- ZnCd3S4 (No. 121), La_S center: ML-r2SCAN+rVV10, against HSE06's band edges depth of the defect's deepest level from the nearer band edge 0.7 eV
- GaCuPdMg3Y3 (No. 174): ML-r2SCAN ρ0λ along the best axis 9 ×10⁻¹⁶ Ω m²
- ZrZnN2 (No. 33): ML-r2SCAN peak electromechanical coupling k² of the shear thickness mode 7 %
- LiBaSb (Pnma): ML-r2SCAN with spin–orbit coupling VB spin-splitting coefficient α 0.000 eV Å
- RhTmBi2O6 (Pmc21): ML-r2SCAN (remark: 4f levels left out) predicted minimum direct energy gap 1.6 eV
- ScZn2BiO6 (No. 146): ML-r2SCAN r²SCAN bandgap excluding SOC 1.7 eV
- Sb2CrGa (I4/mmm): ML-r2SCAN universal anisotropy index A^U 0.8
- Ni2CsGeAsO7 (No. 148): ML-r2SCAN+U+rVV10 predicted minimum direct energy gap 3.4 eV